Learned estimates of DFT results (not first-principles results).

CrNbSe5 (P21/m) was studied in ML-r2SCAN+rVV10 (remark: without LO-TO splitting), where its highest Γ-point phonon frequency equals 317 cm⁻¹. F6 Fe1 Hf1 (Immm, #71) was studied in ML-r2SCAN+U (remark: without LO-TO splitting), where its highest Γ-point phonon frequency equals 668 cm⁻¹. Y4Bi3W10N3O36 (P1) was studied in ML-DFT-r2SCAN (remark: without LO-TO splitting), where its highest Γ-point phonon frequency equals 1047 cm⁻¹. Within ML-DFT-r2SCAN, Co4 O17 Ta2 V4 Zn1 (P$\bar{1}$, #2) (remark: without LO-TO splitting) is found to have a highest Γ-point phonon frequency of 781 cm⁻¹. Mn1 O7 Te1 V2 (P$\bar{1}$, #2) was studied in ML-r2SCAN+U (remark: without LO-TO splitting), where its highest Γ-point phonon frequency equals 894 cm⁻¹. Al1 Ge3 Ni9 O18 Y1 (Pnma, #62) was studied in ML-DFT-r2SCAN (remark: without LO-TO splitting), where its highest Γ-point phonon frequency equals 776 cm⁻¹. Ba1 S4 Y2 (Pnma, #62) was studied in ML-DFT-r2SCAN (remark: without LO-TO splitting), where its highest Γ-point phonon frequency equals 335 cm⁻¹. Within ML-DFT-r2SCAN, Rb(HF)(H2PO4) (Pna21) (remark: without LO-TO splitting) is found to have a highest Γ-point phonon frequency of 3005 cm⁻¹. Within ML-r2SCAN+U, CuMnIO6 (P42nm) (remark: without LO-TO splitting) is found to have a highest Γ-point phonon frequency of 716 cm⁻¹. Within ML-r2SCAN+U, Mn1 O8 P1 Sn2 (Cmmm, #65) (remark: without LO-TO splitting) is found to have a highest Γ-point phonon frequency of 862 cm⁻¹. Within ML-PBE0, Ga4MoWO12 (I4cm) (remark: without LO-TO splitting) is found to have a highest Γ-point phonon frequency of 975 cm⁻¹. Within ML-r2SCAN+U, Ga2 La1 O5 (Pmmn, #59) (remark: without LO-TO splitting) is found to have a highest Γ-point phonon frequency of 820 cm⁻¹. Within ML-DFT-r2SCAN, Al1 Cr3 Er4 O4 S8 (P$\bar{1}$, #2) (remark: without LO-TO splitting) is found to have a highest Γ-point phonon frequency of 634 cm⁻¹. Ce3 Ge1 P8 S24 (R32, #155) was studied in ML-r2SCAN+rVV10 (remark: without LO-TO splitting), where its highest Γ-point phonon frequency equals 609 cm⁻¹. Within ML-DFT-r2SCAN, MgInB14 (Imma) (remark: without LO-TO splitting) is found to have a highest Γ-point phonon frequency of 1041 cm⁻¹. Within ML-DFT-r2SCAN, Fe2 Mn1 Ta3 (Cmmm, #65) (remark: without LO-TO splitting) is found to have a highest Γ-point phonon frequency of 297 cm⁻¹. Ca1 Cr1 O6 Ra3 (R$\bar{3}$c, #167) was studied in ML-DFT-r2SCAN (remark: without LO-TO splitting), where its highest Γ-point phonon frequency equals 556 cm⁻¹. Ba2 Hg1 O6 Te1 (R$\bar{3}$, #148) was studied in ML-DFT-HSE06 (remark: without LO-TO splitting), where its highest Γ-point phonon frequency equals 701 cm⁻¹. Within ML-DFT-r2SCAN, Au1 Se1 Sn1 (P2$_1$/m, #11) (remark: without LO-TO splitting) is found to have a highest Γ-point phonon frequency of 163 cm⁻¹. Within ML-r2SCAN+rVV10, Rb12Si2Te3Se11 (R3) (remark: without LO-TO splitting) is found to have a highest Γ-point phonon frequency of 421 cm⁻¹. Al2 Ge5 Mn1 Ni1 Pr1 (P2/m, #10) was studied in ML-DFT-r2SCAN (remark: without LO-TO splitting), where its highest Γ-point phonon frequency equals 331 cm⁻¹. Within ML-DFT-r2SCAN, ordered Sn$_{0.25}$Ge$_{0.5}$Si$_{0.25}$ (P$\bar{4}$m2, #115) (remark: without LO-TO splitting) is found to have a highest Γ-point phonon frequency of 375 cm⁻¹. Within ML-r2SCAN+U, Ca1 Mo3 O13 P3 (P2$_1$/m, #11) (remark: without LO-TO splitting) is found to have a highest Γ-point phonon frequency of 1201 cm⁻¹. Ba3 La1 P4 Sc1 (F222, #22) was studied in ML-DFT-r2SCAN (remark: without LO-TO splitting), where its highest Γ-point phonon frequency equals 335 cm⁻¹. Within ML-DFT-r2SCAN, Ag1 Cr4 Mn1 Se8 (F$\bar{4}$3m, #216) (remark: without LO-TO splitting) is found to have a highest Γ-point phonon frequency of 278 cm⁻¹. Within ML-r2SCAN+U, Ca6Y4Ta3Co7O32 (P-1) (remark: without LO-TO splitting) is found to have a highest Γ-point phonon frequency of 778 cm⁻¹. Ba1 Ni2 S3 (Pm, #6) was studied in ML-DFT-r2SCAN (remark: without LO-TO splitting), where its highest Γ-point phonon frequency equals 395 cm⁻¹. Co1 F6 Pa1 (R$\bar{3}$, #148) was studied in ML-r2SCAN+U (remark: without LO-TO splitting), where its highest Γ-point phonon frequency equals 559 cm⁻¹. I1 O8 Sc2 Y1 (Cmmm, #65) was studied in ML-DFT-r2SCAN (remark: without LO-TO splitting), where its highest Γ-point phonon frequency equals 765 cm⁻¹. Ga2 Mo1 Nb1 O6 (P3$_2$21, #154) was studied in ML-r2SCAN+U (remark: without LO-TO splitting), where its highest Γ-point phonon frequency equals 782 cm⁻¹. Bi1 Th1 Zn1 (F$\bar{4}$3m, #216) was studied in ML-DFT-r2SCAN (remark: without LO-TO splitting), where its highest Γ-point phonon frequency equals 135 cm⁻¹. Within ML-r2SCANh, Cu5 F14 Sr2 (C2/c, #15) (remark: without LO-TO splitting) is found to have a highest Γ-point phonon frequency of 544 cm⁻¹.